Machine-learning estimates, not calculations

estimated HSE06 gives a complex of O substituting for Zn and interstitial Zn in wurtzite ZnO a binding energy in the neutral charge state of 4.95 eV.
estimated HSE06 gives Si on Hf's site next to interstitial Cu in polar orthorhombic HfO2 a complex binding energy with E_F at mid-gap of 1.1 eV.
ML-HSE06 predicts that the Cu_Al-Nb_Al complex in θ-Al2O3 has a neutral binding energy of 4.62 eV.
ML-predicted HSE06 predicts that the first-neighbour pair formed by Cr at an interstitial site and B substituting for C in diamond has a pair binding energy (B_C(-1) + Cr_i(+2) → B_C–Cr_i(+1)) of 2.95 eV.
surrogate HSE06 gives one Cu atom in an interstitial position as a nearest neighbour of the C-on-N substitution in alpha-GaN a binding energy (attraction positive) for C_N(-1) + Cu_i(+1) → C_N–Cu_i(0) of 1.05 eV.
ML-estimated HSE06 predicts that a complex of S in place of one O atom and substitutional Si on the In sublattice in bixbyite In2O3 has a fixed-charge binding energy (q = +5) of 0.49 eV.
surrogate HSE06 gives one Te atom in place of a host As atom and Si substituting for As on neighbouring sites in zinc-blende GaAs a binding energy in the neutral charge state of 1.63 eV.
ML-estimated HSE06 gives the C_O-Fe_i pair in alpha-quartz SiO2 a binding energy of the -1 complex of 2.22 eV.
estimated HSE06 gives the Ca_B-Mg_B pair in bulk hexagonal BN a reaction energy gain for Ca_B(-1) + Mg_B(-1) → Ca_B–Mg_B(-2) of -0.39 eV.
ML-HSE06 predicts that Al replacing a Si atom next to substitutional Na on the Si sublattice in β-Si3N4 has a binding energy for Al_Si(-1) + Na_Si(-2) → Al_Si–Na_Si(-3) of -0.77 eV.
ML-predicted HSE06 predicts that the Ti_Si-Mn_i complex in 4H-SiC has a pair binding energy (Ti_Si(0) + Mn_i(+2) → Ti_Si–Mn_i(+2)) of 0.69 eV.
ML-HSE06 gives a vacant P site immediately neighbouring the Fe_i defect in zinc-blende InP a binding energy for E_F pinned at the conduction band's bottom of 1.11 eV.